ScBr3    ML-estimated fusion temperature    1057 kelvin
RbAg5Te3    ML-estimated thermal conductivity    0.23 W/(m K)
Li2Na2Y4Nb2O13    ML-estimated mean atomic volume    12.3 Å³
Ge(W3Se4)2    ML-estimated polycrystalline bulk modulus    36 GPa